{"compound": "La3Co4Si4", "space_group": "Immm", "method": "ML-r²SCAN", "maximum ρλ over the transport axes [×10⁻¹⁶ Ω m²]": 38.9}